Output of a DFT surrogate (not calculations).

formula & symmetry & method & result \\
\hline
IrCo2Nb & P4/mmm, No. 123 & ML-r²SCAN & rms Fermi velocity ⟨v_F²⟩^(1/2) 4.30 ×10⁵ m/s \\
C3H9ClV2O2 & P21, No. 4 & ML-r2SCAN+rVV10 & C33 31 GPa \\